Machine-learning estimates, not calculations

Formula	Functional	Remark	Ideal work of separation [J m⁻²]
Bi2O2Se (103) covered by Tc (0001)	ML-r2SCAN+rVV10	this method failed a lab check: work of separation	2.18
V2C (110) (ζ-Fe2N structure)–K (110) interface	ML-r2SCAN+rVV10	this method has passed no lab check, and failed one on pairs that react	1.02